Estimates for ideal, clean interfaces

ML-estimated r2SCAN+rVV10 predicts that orthorhombic CoB(210) with an orthorhombic SrNbO₃(010) overlayer has an interfacial work of separation of 2.8 J m-2.
ML-estimated r2SCAN+rVV10 predicts that fcc Pd(110) with a rhombohedral NiS(112̄0) overlayer has an interfacial work of separation of 2.3 J m-2.
ML-estimated r2SCAN+rVV10 predicts that α-BiTaO₄(010) with an orthorhombic Ta₃N₅(001) overlayer has an interfacial work of separation of 1.5 J m-2.
ML-estimated r2SCAN+rVV10 predicts that cubic BAs(110) with a trirutile Bi₂MgO₆(110) overlayer has an interfacial work of separation of 3.01 J m-2.
ML-estimated r2SCAN+rVV10 predicts that Pm-3m VIr3(110) on Pm-3m NbRh3(110) has an interfacial work of separation of 7.1 J m-2.
ML-estimated r2SCAN+rVV10 predicts that hexagonal GaN(101̄0) with a wurtzite-stannite Cu₂MgSiSe₄(110) overlayer has an interfacial work of separation of 0.78 J m-2.
ML-estimated r2SCAN+rVV10 gives tetragonal Ti₄O₅(101) with a cubic Ca(110) overlayer an interfacial work of separation of 1.96 J m-2.
ML-estimated r2SCAN+rVV10 gives hexagonal BaAg₅(101̄0) with a hexagonal Zr(0001) overlayer an interfacial work of separation of 2.45 J m-2.
ML-estimated r2SCAN+rVV10 predicts that P63/mmc MnBi(10-10) on Pm-3n W(100) has an interfacial work of separation of 2.9 J m-2.
ML-estimated r2SCAN+rVV10 gives L10 MnPt(110) with a C40 TaGe₂(101̄1) overlayer an interfacial work of separation of 2.96 J m-2.
ML-estimated r2SCAN+rVV10 predicts that tetragonal Cu₂CdSiTe₄(110) with a rock-salt KI(100) overlayer has an interfacial work of separation of 0.26 J m-2.
ML-estimated r2SCAN+rVV10 predicts that I41/amd Sn(101) on Pm-3m HfIr3(111) has an interfacial work of separation of 3.12 J m-2.
ML-estimated r2SCAN+rVV10 gives tetragonal CuAl₂(101) with a cubic YPo(100) overlayer an interfacial work of separation of 1.4 J m-2.
ML-estimated r2SCAN+rVV10 gives cubic TmMg(100) with a cubic LuRh₂(110) overlayer an interfacial work of separation of 3.9 J m-2.
ML-estimated r2SCAN+rVV10 gives Ba(110) on YVO4(110) (zircon structure) (remark: this method failed a lab check: a work of adhesion's change between two substrates) an interfacial work of separation of 1.09 J m-2.
ML-estimated r2SCAN+rVV10 gives rhombohedral Bi(011̄2) with a hexagonal Re(0001) overlayer an interfacial work of separation of 2.45 J m-2.
ML-estimated r2SCAN+rVV10 gives R32 Ni3Se2(10-11) on Im-3m Ir3Ge7(100) an interfacial work of separation of 1.57 J m-2.
ML-estimated r2SCAN+rVV10 gives α-Pt₂Si(100) with a hcp Os(101̄0) overlayer an interfacial work of separation of 4.33 J m-2.
ML-estimated r2SCAN+rVV10 gives cubic BP(111)B with a hexagonal ScB₂(0001) overlayer (remark: this method failed a lab check: work of separation) an interfacial work of separation of 3.72 J m-2.
ML-estimated r2SCAN+rVV10 gives trigonal Hf₂N₂S(011̄1) with a wolframite InNbO₄(010) overlayer an interfacial work of separation of 1.3 J m-2.
ML-estimated r2SCAN+rVV10 gives P6/mmm SrPd5(0001) on R-3c Al2O3(0001) (remark: this method failed a lab check: work of separation) an interfacial work of separation of 1.69 J m-2.
ML-estimated r2SCAN+rVV10 predicts that trigonal Er₂O₂Se(0001) with a cubic LaCd(110) overlayer (remark: this method failed a lab check: work of separation) has an interfacial work of separation of 1.54 J m-2.
ML-estimated r2SCAN+rVV10 gives orthorhombic SrSi₆N₈(100) with a tetragonal Sr₂Nb₅O₉(001) overlayer (remark: this method failed a lab check: work of separation) an interfacial work of separation of 1.69 J m-2.
ML-estimated r2SCAN+rVV10 predicts that cubic InSb(100) with a β′-TaRu(101) overlayer (remark: this method failed a lab check: work of separation) has an interfacial work of separation of 2.26 J m-2.